Q: What does ML-r²SCAN give for Gd2FeRhSi2 in No. 115?
A: The estimated band-gap energy is 0.00 eV.

Task: estimate the ML-r2SCAN+rVV10 result for the (111) facet of Ba3SiI2 in No. 70 (from the bulk band edges).
Answer: ionization energy 2.44 eV

Task: estimate the ML-r2SCAN on a learned potential's paths result for Si_{i} migration in NiSi2 (nickel disilicide) in No. 225 (path: the easiest).
Answer: migration energy ΔEm 0.69 eV

Q: What does ML-r²SCAN give for Sc3PtAl3Ir2 in P-62m?
A: The modulus of rigidity (G) is 40.8 GPa.

Q: What does ML-r²SCAN give for a Ti3AlC2/BP (001) Schottky contact?
A: The interfacial energy σ is -0.52 J m⁻².

Q: What does ML-r²SCAN give for Li4CrV3O8 in No. 166 (remark: without LO-TO splitting)?
A: The highest Γ-point phonon frequency is 634 cm⁻¹.

Task: estimate the ML-r²SCAN result for Na2ZnH4 in No. 62.
Answer: average electron effective mass 0.62 m0

Q: What does ML-r2SCAN with HSE06 band edges give for a W2B/SiGe (110) Schottky contact (remark: this method failed a lab check)?
A: The Schottky barrier Φn is 0.60 eV.